Surrogate-model predictions

| Formula | Theory | Remark | Result |
|---|---|---|---|
| cubic Laves phase NdMg₂ (111)/cubic CsAu (110) stack | ML-r2SCAN+rVV10 | this method failed a lab check: work of separation | separation work 1 J/m2 |
| cubic Ir (100)/tetragonal Zr₂Si (211) stack | ML-r2SCAN+rVV10 | - | separation work 5.95 J/m2 |
| YAlO₃ (001)/Sc (0001) interface | ML-r2SCAN+rVV10 | this method failed a lab check: a work of adhesion's change between two substrates | ideal work of separation (W_sep) 2.52 J/m2 |
| P-62m Pd2Si(0001) on F-43m SiC(111)B | ML-r2SCAN+rVV10 | this method failed a lab check: work of separation | separation work 3.7 J/m2 |
| cubic TbHg (100)/tetragonal PaAs₂ (001) stack | ML-r2SCAN+rVV10 | - | separation work 2.44 J/m2 |
| MgCu2-type HfMo₂ (110)/tetragonal BaMoO₄ (112) stack | ML-r2SCAN+rVV10 | this method failed a lab check: work of separation | separation work 1.75 J/m2 |
| hexagonal TaS₂ (0001)/orthorhombic Ag₅SbS₄ (110) stack | ML-r2SCAN+rVV10 | this method failed a lab check: work of separation | separation work 0.29 J/m2 |
| hexagonal LaCu₂ (0001)/rhombohedral Tl₂O (0001) stack | ML-r2SCAN+rVV10 | this method failed a lab check: work of separation | separation work 1.04 J/m2 |
| rhombohedral Bi₃Se₄ (0001)/cubic YPd₃ (111) stack | ML-r2SCAN+rVV10 | - | separation work 1.78 J/m2 |
| monoclinic TaSe₃ (001)/tetragonal TaAs (001) stack | ML-r2SCAN+rVV10 | - | separation work 2.7 J/m2 |
| cubic Fe (100)/half-Heusler DyNiSb (110) stack | ML-r2SCAN+rVV10 | this method failed a lab check: work of separation | separation work 2.71 J/m2 |
| Cu(111) on IrO2(100) (rutile structure) | ML-r2SCAN+rVV10 | this method has passed no lab check, and failed one on pairs that react | ideal work of separation (W_sep) 2.59 J/m2 |
| hexagonal Hf (0001)/cubic AlAs (110) stack | ML-r2SCAN+rVV10 | this method failed a lab check: work of separation | separation work 2.53 J/m2 |
| cubic MgAl₂O₄ (110)/tetragonal Ga₂AsP (112) [zincblende (110)] stack | ML-r2SCAN+rVV10 | - | separation work 1.16 J/m2 |
| body-centered cubic V (110)/orthorhombic perovskite SrNbO₃ (010) stack | ML-r2SCAN+rVV10 | - | separation work 3.29 J/m2 |
| D019 Ti₃Al (0001)/orthorhombic Ge₂ON₂ (110) stack | ML-r2SCAN+rVV10 | this method failed a lab check: work of separation | separation work 3.16 J/m2 |
| Pm-3m ZrRh3(110) on Fm-3m SrTe(100) | ML-r2SCAN+rVV10 | this method failed a lab check: work of separation | separation work 1.64 J/m2 |
| corundum-type Al₂O₃ (0001)/La (001) interface | ML-r2SCAN+rVV10 | this method failed a lab check: a work of adhesion's change between two substrates | ideal work of separation (W_sep) 1.79 J/m2 |
| Im-3m W(100) on P63/mmc Ru2B3(10-11) | ML-r2SCAN+rVV10 | - | separation work 5.93 J/m2 |
| hexagonal BaNiO₃ (10-10)/cubic KCl (110) stack | ML-r2SCAN+rVV10 | - | separation work 0.46 J/m2 |
| cubic ZrMo₂ (111)/tetragonal TiAl₃ (101) stack | ML-r2SCAN+rVV10 | - | separation work 4.35 J/m2 |
| tetragonal TaRu (101)/hexagonal ScB₂ (0001) stack | ML-r2SCAN+rVV10 | - | separation work 5.75 J/m2 |
| F-43m AlSb(110) on Pa-3 RuTe2(100) | ML-r2SCAN+rVV10 | - | separation work 1.09 J/m2 |
| Fm-3m AgBr(100) on F-43m BeTe(100) | ML-r2SCAN+rVV10 | - | separation work 0.8 J/m2 |
| Hf(0001) on HfGeO4(112) (scheelite structure) | ML-r2SCAN+rVV10 | this method failed a lab check: a work of adhesion's change between two substrates | ideal work of separation (W_sep) 3.42 J/m2 |
| B35 CoSn (0001)/hexagonal BeO (10-10) stack | ML-r2SCAN+rVV10 | this method failed a lab check: work of separation | separation work 1.32 J/m2 |
| Ti(0001) on ZrSi(111) (FeB structure) | ML-r2SCAN+rVV10 | this method has passed no lab check, and failed one on pairs that react | ideal work of separation (W_sep) 3.98 J/m2 |
| orthorhombic Ag₂SO₄ (001)/orthorhombic OsP₂ (010) stack | ML-r2SCAN+rVV10 | - | separation work 1.58 J/m2 |
| orthorhombic RuB₂ (001)/tetragonal SnO₂ (101) stack | ML-r2SCAN+rVV10 | this method failed a lab check: work of separation | separation work 2.26 J/m2 |
| hexagonal Hf (10-10)/rhombohedral RbDyS₂ (10-14) stack | ML-r2SCAN+rVV10 | this method failed a lab check: work of separation | separation work 1.74 J/m2 |
| Ti-ended Ti₃SiC₂ (0001)/Ce (111) interface | ML-r2SCAN+rVV10 | this method has passed no lab check, and failed one on pairs that react | ideal work of separation (W_sep) 2.9 J/m2 |
| orthorhombic Zr₃AlN (010)/cubic GaP (110) stack | ML-r2SCAN+rVV10 | this method failed a lab check: work of separation | separation work 3.14 J/m2 |